Surrogate-model predictions

tetragonal boron arsenate (100) with a B1 neodymium monotelluride (100) overlayer / ML-r2SCAN+rVV10 (remark: this method failed a lab check: work of separation) / work of separation 1.48 J/m²